Task: estimate the ML-DFT (r2SCAN) result for the Cs₂GeAs₂(010) surface in Ibam, No. 72.
Answer: surface energy σ 0.13 J m-2

Q: What does ML-DFT (r2SCAN) give for Ti3Rh5 on ZnO(000-1)?
A: The interfacial energy σ is -0.52 J m-2.